Surrogate-model predictions

Crystal  Theory  Remark  Ideal work of separation [J m-2]
orthorhombic HfSi (110)/orthorhombic Ru₅Si₃ (010) interface  ML-r2SCAN+rVV10  -  4.41
P-6m2 WN(10-10) on Pm-3m MgAu(110)  ML-r2SCAN+rVV10  -  1.35
cubic TmAu (100)/SiO₂ (001) [I4̄2d] interface  ML-r2SCAN+rVV10  this method failed a lab check: work of separation  3.13
cubic LiBr (100)/cubic La₂Sn₂O₇ (100) interface  ML-r2SCAN+rVV10  -  0.61